Estimates from a network trained on simulations.

Formula  Symmetry  System  Theory  Work function [eV]
triclinic CaLuZn<sub>2</sub>(1 0 0) slab  P1  -  ML-r²SCAN  3.26
LaCuGe2  Cmcm  (312) surface  ML-r²SCAN  3.71
tetragonal BaLaO<sub>2</sub>(1 2 1) slab  I4/m  -  ML-r²SCAN  2.42
monoclinic Al<sub>5</sub>Cu<sub>4</sub>Ni<sub>11</sub>Pt<sub>2</sub>Sn<sub>4</sub>(1 1 1) slab  C2/m  -  ML-r²SCAN  4.51
tetragonal InPd<sub>2</sub>Ta(1 1 2) slab  P4/mmm  -  ML-r²SCAN  4.37
hexagonal MnV<sub>3</sub>(30-31) slab  P6<sub>3</sub>/mmc  -  ML-r²SCAN  4.14
orthorhombic CoGeHo(0 2 1) slab  Pnma  -  ML-r²SCAN  3.49
hexagonal As<sub>3</sub>LiNb<sub>4</sub>(10-10) slab  P6<sub>3</sub>/mmc  -  ML-GGA-PBEsol  4.15
cubic AlFe<sub>6</sub>In(1 1 0) slab  Pm-3m  -  ML-r²SCAN  4.20
tetragonal AlFe<sub>7</sub>O<sub>2</sub>(3 1 0) slab  P4/mmm  -  ML-r²SCAN  4.31
MgAu6  P4/mmm  (112) surface  ML-GGA-PBEsol  4.91
cubic Co<sub>25</sub>Ti<sub>4</sub>(2 1 1) slab  I-43m  -  ML-r²SCAN  4.40